Machine-learning estimates for possibly hypothetical materials:

- ZrCa [Pmma], Ca_Zr + Zr_Ca antisite pair, charge: 0: ML-r2SCAN energy to exchange two nearby atoms 0.91 eV
- glassy Si0.52Sc0.31Ti0.09Sr0.08O1.765: ML-r2SCAN (remark: a learned potential made the glass) formation energy -3.20 eV/atom
- MoO2(010) [P2_1/c]/AcCl3(10-10) [P6_3/m]: ML-r2SCAN+rVV10 with HSE06 band edges (remark: this method failed a lab check) electron barrier 3.42 eV
- Li4EuIn3Sn3P7S7 [P2_1/c]: ML-HSE06 estimated band gap 1.29 eV